{"formula": "RbMnAsCl6", "sg": "P312", "xc": "ML-r2SCAN+U+rVV10", "hole mass (in the ab plane) [m_e]": 21.2}
{"formula": "rhombohedral Ag3 Ni8 O16 Si1", "sg": "R3m", "xc": "ML-r2SCAN+U", "largest atomic moment [μB]": 1.52}
{"formula": "hexagonal Ge6 Mg4 Ni9", "sg": "P6/mmm", "xc": "ML-r²SCAN", "interband ε2 (0.75 eV)": 52}
{"formula": "monoclinic N1 Sr1", "sg": "C2/m", "xc": "ML-r2SCAN+rVV10", "sunlight absorbed by an opaque piece [%]": 62.4}
{"formula": "R-3c TeO3(0001)/Pnma IrSi(101) stack", "xc": "ML-r2SCAN+rVV10", "shortest distance across [Å]": 1.60}
{"formula": "monoclinic ordered Bi2S1.5Se1.5", "sg": "Cm", "xc": "ML-r2SCAN+rVV10", "vibrational free energy (100 K) [meV/atom]": 14.8}
{"formula": "cubic Au6 Ba12 Zn1", "sg": "Im-3", "xc": "ML-r²SCAN", "plasmonic quality −ε1/ε2 at 633 nm": 0.69}
{"formula": "tetragonal Ba4 Ca11 Cu1 O16", "sg": "I4/mmm", "xc": "ML-r2SCAN0", "magnetisation [T]": 0.017}
{"formula": "monoclinic Ba1 F1 O2 Sb1", "sg": "P21/m", "xc": "ML-r²SCAN", "estimated least direct gap slope with log volume [eV]": 2.27}
{"formula": "orthorhombic Ca1 Co1 Cu2", "sg": "Cmcm", "xc": "ML-r²SCAN", "log moment slope with log volume": 0.63}
{"formula": "LaZnAsO", "sg": "R-3m", "xc": "ML-r2SCAN shifted to the HSE06 gap", "refractive index at 589 nm (along c)": 3.22}
{"formula": "Hf2PdNi", "sg": "Fm-3m", "xc": "ML-r²SCAN", "interband ε2 (0.5 eV)": 78}